Rough figures, taken from calculations and perturbed at random

Cu migration by the vacancy mechanism in ZnS (F-43m) (zinc-blende, on Zn's site, paired with a vacancy of Zn, charge -3) was studied in approximate DFT-r2SCAN (remark: The guest and the vacancy have formal charges of one sign, so they may repel, and be kept together only by the definition), where its 3D migration barrier equals 1.3 eV.